According to ML-r²SCAN, Ni4Cd3Ga2 [C2/m] has a lowest plasmon of 13 eV. At the ML-r²SCAN level, NiBeSi [Cmce, orthorhombic] shows a lowest plasmon of 21 eV.